Within ML-DFT-HSE06, Sr3GeO5 (I4cm) is found to have a predicted Eg^dir of 4.5 eV. Within ML-r²SCAN+rVV10, Hf(0001) on KBr(001) (rock salt structure) (remark: this method failed a lab check) is found to have a Young contact angle θY of 142 °.